Learned estimates of DFT results for materials that may not exist (not simulated directly)

At the ML-DFT-r2SCAN level, Sc2HfThN4 (P2/m) shows a total magnetic moment per atom of 0.000 Bohr magnetons per atom. At the ML-DFT-r2SCAN level, W7RhAl7BeTi14 (I4) shows a total magnetic moment per atom of 0.000 Bohr magnetons per atom.